# Output of a DFT surrogate (not simulated directly)

We ran ML-r²SCAN+rVV10 on Ba3SiO(102) [Pnma, orthorhombic] (from the bulk band edges) and found that its valence band maximum below the vacuum level is 2.1 eV.